1. Ca2CuAgF10 [C2/c]: ML-r²SCAN+U (remark: without LO-TO splitting) top optical phonon 603 cm⁻¹
2. Ba2ZnRhSb [P21/m]: ML-r²SCAN+rVV10 (remark: without LO-TO splitting) top optical phonon 222 cm⁻¹
3. Li3SbO4 (lithium orthoantimonate) [P4122]: ML-HSE (remark: without LO-TO splitting) top optical phonon 748 cm⁻¹
4. C12H10Cl2HgN2Te4 [P-1]: ML-r²SCAN+rVV10 (remark: without LO-TO splitting) top optical phonon 3186 cm⁻¹
5. Ti2OF5 [P3221]: ML-r²SCAN+U (remark: without LO-TO splitting) top optical phonon 762 cm⁻¹
6. In3O4 [Fd-3m]: ML-PBEsol+U (remark: without LO-TO splitting) top optical phonon 537 cm⁻¹
7. SbTe2AsSe5 [Cmmm]: ML-r²SCAN+rVV10 (remark: without LO-TO splitting) top optical phonon 234 cm⁻¹
8. TiTa3 [Amm2]: ML-r²SCAN (remark: without LO-TO splitting) top optical phonon 226 cm⁻¹
9. InTlO2 [C2/m]: ML-r²SCANh (remark: without LO-TO splitting) top optical phonon 538 cm⁻¹
10. MnWO3 [R-3]: ML-r²SCAN+U (remark: without LO-TO splitting) top optical phonon 678 cm⁻¹
11. BaCaTiSnO6 [F-43m]: ML-PBE0 (remark: without LO-TO splitting) top optical phonon 818 cm⁻¹
12. SrTaO2N (strontium tantalum oxynitride) [Pmc21]: ML-r²SCAN (remark: without LO-TO splitting) top optical phonon 971 cm⁻¹
13. Ca3ReH7 [P63/mmc]: ML-r²SCAN (remark: without LO-TO splitting) top optical phonon 1764 cm⁻¹
14. NaHfO3 [R-3]: ML-r²SCANh (remark: without LO-TO splitting) top optical phonon 793 cm⁻¹
15. MgGeOS2 [P212121]: ML-r²SCAN (remark: without LO-TO splitting) top optical phonon 753 cm⁻¹
16. NdHS [P4/nmm]: ML-r²SCAN (remark: without LO-TO splitting) top optical phonon 1007 cm⁻¹